Calculated results with some random noise added

approximate HSE06 run on monoclinic HfO2 in P21/c, Mg on Hf's site next to Sn on Hf's site (remark: the host may rearrange around Mg_Hf–Sn_Hf(+2); the host may rearrange around Mg_Hf–Sn_Hf(+1); a lower state of Mg_Hf–Sn_Hf(+1) may be missing) finished: location of ε(+2/+1) above the valence band edge = 0.36 eV
approximate HSE06 run on monoclinic ZrO2, Ti on Zr's site next to Y on Zr's site finished: fixed-charge binding energy (q = -2) = 0.32 eV